{"compound": "Sr3Ir on amorphous HfO2", "method": "ML-DFT-r2SCAN", "remark": "a learned potential made the glass; this method failed a lab check", "effective work function [eV]": 3.24}
{"compound": "crystalline Cu on amorphous ZrO2", "method": "ML-DFT-r2SCAN", "remark": "a learned potential made the glass; this method failed a lab check", "effective work function [eV]": 4.18}
{"compound": "a-HfO2 covered by crystalline MoSc", "method": "ML-DFT-r2SCAN", "remark": "a learned potential made the glass; this method failed a lab check", "effective work function [eV]": 3.46}
{"compound": "a-HfSiO4 covered by Hf3Lu", "method": "ML-DFT-r2SCAN", "remark": "a learned potential made the glass; this method failed a lab check", "effective work function [eV]": 3.78}
{"compound": "a-Al2O3 covered by crystalline Nb3WC4", "method": "ML-DFT-r2SCAN", "remark": "a learned potential made the glass; this method failed a lab check", "effective work function [eV]": 4.04}
{"compound": "a-ZrO2 covered by Sn3Re, with 7 O/nm² at the interface", "method": "ML-DFT-r2SCAN", "remark": "a learned potential made the glass; this method failed a lab check", "effective work function [eV]": 4.58}
{"compound": "a-HfO2 covered by crystalline Ru3Ti", "method": "ML-DFT-r2SCAN", "remark": "a learned potential made the glass; this method failed a lab check", "effective work function [eV]": 4.26}
{"compound": "a-HfO2 covered by Nb3V", "method": "ML-DFT-r2SCAN", "remark": "a learned potential made the glass; this method failed a lab check", "effective work function [eV]": 3.73}
{"compound": "a-SiO2 covered by crystalline Ti3Mo", "method": "ML-DFT-r2SCAN", "remark": "a learned potential made the glass; this method failed a lab check", "effective work function [eV]": 3.76}
{"compound": "a-SiO2 covered by Mn3Pd", "method": "ML-DFT-r2SCAN", "remark": "a learned potential made the glass; this method failed a lab check", "effective work function [eV]": 4.39}
{"compound": "a-HfO2 covered by Mo3V", "method": "ML-DFT-r2SCAN", "remark": "a learned potential made the glass; this method failed a lab check", "effective work function [eV]": 3.83}
{"compound": "a-HfO2 covered by crystalline FeZrC2, with 4.5 O/nm² at the interface", "method": "ML-DFT-r2SCAN", "remark": "a learned potential made the glass; this method failed a lab check", "effective work function [eV]": 3.83}
{"compound": "a-ZrO2 covered by Ca3Ta", "method": "ML-DFT-r2SCAN", "remark": "a learned potential made the glass; this method failed a lab check", "effective work function [eV]": 3.54}
{"compound": "Pt3Sc on amorphous Al2O3 with 7 O/nm² between them", "method": "ML-DFT-r2SCAN", "remark": "a learned potential made the glass; this method failed a lab check", "effective work function [eV]": 5.71}
{"compound": "a-SiO2 covered by Pt3Y", "method": "ML-DFT-r2SCAN", "remark": "a learned potential made the glass; this method failed a lab check", "effective work function [eV]": 4.22}
{"compound": "a-Al2O3 covered by W3Ta, with 4.5 O/nm² at the interface", "method": "ML-DFT-r2SCAN", "remark": "a learned potential made the glass; this method failed a lab check", "effective work function [eV]": 4.39}
{"compound": "a-HfO2 covered by PbHf", "method": "ML-DFT-r2SCAN", "remark": "a learned potential made the glass; this method failed a lab check", "effective work function [eV]": 3.60}
{"compound": "a-Al2O3 covered by crystalline CuPt, with 2 O/nm² at the interface", "method": "ML-DFT-r2SCAN", "remark": "a learned potential made the glass; this method failed a lab check", "effective work function [eV]": 5.74}
{"compound": "SiIr on amorphous ZrO2", "method": "ML-DFT-r2SCAN", "remark": "a learned potential made the glass; this method failed a lab check", "effective work function [eV]": 4.12}
{"compound": "crystalline W3AlN4 on amorphous HfO2", "method": "ML-DFT-r2SCAN", "remark": "a learned potential made the glass; this method failed a lab check", "effective work function [eV]": 4.20}
{"compound": "a-HfO2 covered by crystalline ScZrN2", "method": "ML-DFT-r2SCAN", "remark": "a learned potential made the glass; this method failed a lab check", "effective work function [eV]": 3.45}
{"compound": "a-Al2O3 covered by WSi3", "method": "ML-DFT-r2SCAN", "remark": "a learned potential made the glass; this method failed a lab check", "effective work function [eV]": 4.19}
{"compound": "a-Al2O3 covered by BiHf3", "method": "ML-DFT-r2SCAN", "remark": "a learned potential made the glass; this method failed a lab check", "effective work function [eV]": 3.75}
{"compound": "a-ZrO2 covered by crystalline Mn3Al, with 7 O/nm² at the interface", "method": "ML-DFT-r2SCAN", "remark": "a learned potential made the glass; this method failed a lab check", "effective work function [eV]": 4.25}